{"compound": "Fr2TlVF6", "space_group": "R-3m", "method": "ML-r2SCAN+U", "energy distance to the next-lowest conduction band with the same spin orientation [eV]": 1.55}
{"compound": "SrCe2Hf2Zn2Ru", "space_group": "P4/mmm", "method": "ML-r2SCAN meta-GGA", "calculated density [g/cm^3]": 8.16}